Formula; Symmetry; Case; Method; Remark; Result
amorphous Sb74In26 oxide; -; -; ML-r²SCAN+rVV10; a learned potential made the glass; Young's modulus 93 GPa
Y3Ga5; Cmcm; -; ML-r²SCAN+rVV10; -; bulk elastic modulus 80 GPa
C11H9BrO4; P21; H vacancy, in the growth that favours it most; ML-r²SCAN with HSE06 band edges; further charges may be stable; defect formation energy at mid-gap 1.61 eV
amorphous Si₁₇.₉Ta₉.₈La₂.₆Al₂.₃O₆₇.₅; -; -; ML-r²SCAN+rVV10; a learned potential made the glass; density ρ 4.30 g/cm^3
TmAgSe₂; P2₁2₁2₁, orthorhombic; Br at the Se position; ML-r²SCAN with HSE06 band edges; "further charges may be stable; 4f levels left out"; (+1/0) donor level above the valence band 2.01 eV
Zr3B26MoC5; R-3c; -; ML-r²SCAN; -; bare plasma frequency ωpl 2.51 eV
GdYTl; P63/mmc; (10-12) surface; ML-r²SCAN; -; work function 3.42 eV
KBaTaO₄; I4mm, tetragonal; Ca at the Ba position, in the growth that favours it most; ML-r²SCAN with HSE06 band edges; further charges may be stable; defect formation energy at mid-gap 0.60 eV
Sn₃Te₂Se; P3̄m1, trigonal; -; ML-r²SCAN+rVV10; -; G 32.1 GPa
amorphous zirconium-selenium-sulfur (17 at.% Zr, 76 at.% Se and 7 at.% S); -; -; ML-r²SCAN with HSE06's shift; "a learned potential made the glass; this method failed a lab check"; estimated Tauc-plot optical bandgap 1.47 eV
Al3Sn2F17; C2; -; ML-HSE06; -; estimated Eg 6.85 eV
Na₄SrCaTh₂F₁₆; P1̄, triclinic; -; ML-r²SCAN; -; G 29.7 GPa
Ta₂Fe₂Ag₇SbTe₁₀; P31m, trigonal; (0001) face; ML-r²SCAN+rVV10; -; ionization energy 4.72 eV
Cs₄Fe₃AuAl₃H₁₈; R3, rhombohedral; -; ML-HSE06; -; estimated Eg 2.85 eV
Y₃AlC₄; Immm, orthorhombic; -; ML-r²SCAN; -; bare plasma frequency ωpl 3.08 eV
Ba₅Sn₂Bi; I4/mcm, tetragonal; -; ML-r²SCAN; -; estimated Eg 0.00 eV
GeNi₂₃GaAs₆PS₃₂; Cm, monoclinic; -; ML-r²SCANh; -; formation energy per atom -0.47 eV per atom
VO2; Pbca; -; ML-r²SCAN, quasi-harmonic to first order; -; αV/3 at 300 K (r2SCAN) 6.0 ppm/°C
SrHfO₃; Pnma, orthorhombic; O vacancy (V(O)) diffusion, ion charge: -2, path: the easiest; ML-HSE06 on a learned potential's paths; -; migration energy 0.58 eV
Sr₇Sn(BO₃)₆; P2/m, monoclinic; -; ML-r²SCAN; -; static k value 10.4
NaBi(CO₃)₂; R3̄, rhombohedral; -; ML-r²SCAN; -; ε_inf 3.23
Mn21V3ReTc7O48; C2/m; -; ML-r²SCAN+U; -; formation energy per atom -2.02 eV per atom
amorphous germanium-antimony-selenium (13 at.% Ge, 27 at.% Sb and 60 at.% Se); -; -; ML-r²SCAN+rVV10; a learned potential made the glass; density ρ 4.87 g/cm^3
Ta3Mn4Co9Ni2; P3; -; ML-PBEsol; -; intrinsic resistivity at 300 K 78 μΩ-cm
Ba₂BiTaO₆; P2, monoclinic; -; ML-r²SCAN; -; CBM effective mass 0.66 m₀
Fe₃Co₂NiB₆; Pnma, orthorhombic; -; ML-r²SCAN; -; G 151 GPa
Mg2SiO4; Pnma; interstitial Mg, in the growth that favours it most; ML-r²SCAN with HSE06 band edges; further charges may be stable; defect formation energy at mid-gap 1.14 eV
Co₂Sn₃S₃; R3̄, rhombohedral; -; ML-r²SCAN+rVV10; -; CBM effective mass 1.81 m₀
InGaAs₂ (001) with a PtSn overlayer; -; -; ML-r²SCAN; -; interfacial energy 0.83 J/m²
amorphous Si₃₃Y₅.₄O₃₇N₂₄.₇; -; -; ML-HSE06; a learned potential made the glass; estimated gap with tail states 4.46 eV
crystalline MoWC2 on amorphous ZrO2; -; -; ML-r²SCAN; "a learned potential made the glass; this method failed a lab check"; Φm,eff 4.21 eV
Mg₃P₂ (110) with a CuScO₂ (112̄2) overlayer; -; -; ML-r²SCAN+rVV10; this method failed a lab check; work of separation W_sep 1.73 J/m²